Neural-network predictions for real and hypothetical materials.

| compound | space group | theory | result |
|---|---|---|---|
| Sb4 Te1 Y5 | Immm, no. 71 | ML-r2SCAN+rVV10 | plasma energy 3.13 eV |
| Au3 In11 La3 Pt6 Zr1 | P4/mmm, no. 123 | ML-r2SCAN | plasma energy 3.83 eV |
| Bi1 C1 Ga5 Ge3 Zr6 | P-31m, no. 162 | ML-r2SCAN+rVV10, from the Fermi surface | ⟨ħω_p⟩ 2.96 eV |
| Cu12 Ni3 Ti1 | I4/mcm, no. 140 | ML-r2SCAN | plasma energy 4.04 eV |
| Al5 Cu1 Sc1 | P4/mmm, no. 123 | ML-r2SCAN | plasma energy 5.44 eV |
| Ba1 Ca7 Mg1 Pt2 Si3 | P2/m, no. 10 | ML-r2SCAN | plasma energy 1.93 eV |
| Al5 Ca1 Ir2 | Immm, no. 71 | ML-r2SCAN | plasma energy 4.75 eV |
| Al1 Pa1 Si6 Sr4 Zn2 | Cm, no. 8 | ML-r2SCAN | plasma energy 1.73 eV |
| Au2 Ga2 In1 La5 Mn4 | Fm-3, no. 202 | ML-r2SCAN | plasma energy 1.64 eV |
| P3 Pd2 Sr3 | Cmcm, no. 63 | ML-r2SCAN | plasma energy 2.37 eV |
| Au1 Mg1 Ni2 | Fm-3m, no. 225 | ML-r2SCAN | plasma energy 5.20 eV |
| Ag2 Al5 Mg4 Ru4 Y6 | P-3, no. 147 | ML-r2SCAN | plasma energy 2.63 eV |